# Values estimated by a neural network (not first-principles results)

formula  symmetry  theory  bulk modulus B [GPa]
TlYPm₃C₂  P-3m1, No. 164  ML-r2SCAN+rVV10  72
InPt₈Sr₃  Pm-3m, No. 221  ML-r2SCAN  133